Surrogate-model predictions

crystal & method & W$_{sep}$ [J/m^2] \\
\hline
hexagonal CuAlO$_{2}$ (10-10) grown on CdSiAs$_{2}$ (110) & ML-predicted r2SCAN+rVV10 & 0.6 \\